Calculated results with some random noise added

Formula; Symmetry; System; Theory; Remark; Result
4H-SiC; -; Mg_Si–B_Si; approximate HSE06; B_Si–Mg_Si can rearrange into a lower defect; complex binding energy (B_Si (q = -1) + Mg_Si (q = 0) -> (B_Si–Mg_Si) (q = -1), positive if bound) 0.35 eV
sapphire (Al2O3); -; Hf_Al–Cl_O; approximate HSE06; "Cl_O–Hf_Al(0) has rearranged away from the named sites; the host may rearrange around Cl_O–Hf_Al(0)"; complex binding energy (Cl_O (q = +1) + Hf_Al (q = -1) -> (Cl_O–Hf_Al) (q = 0), positive if bound) 1.48 eV
rhombohedral LaAlO3; R-3c; H_i–V_Al; approximate HSE06; "the host may rearrange around v_Al–H_i(+2); the host may rearrange around v_Al–H_i(+1)"; E(+2/+1) - E_VBM 0.74 eV
ferroelectric orthorhombic HfO2; -; In_Hf center; approximate HSE06; "some electrons of In_Hf(-3) may be the host's own; the host may rearrange around In_Hf(-3)"; E(−1/−3) - E_VBM 6.14 eV